Estimates, from a fitted model

For each compound: ML-estimated Debye temperature θ_D [K]; ML-estimated rigidity modulus [GPa]
Rb<sub>3</sub>TlO<sub>5</sub> = 191 12.4
NdGePd<sub>2</sub> = 211 28.0
nickel dihydride = 589 60
Hf<sub>2</sub>FeMoBr<sub>2</sub>N<sub>4</sub> = 272 41.4
IrSi2 = 307 48.5
Ni<sub>0.13</sub>Sb<sub>2</sub>Os<sub>0.87</sub> = 298 73
Ni<sub>4</sub>Sb<sub>2.8</sub>Sn<sub>9.2</sub> = 245 38.7
NiGeP = 439 72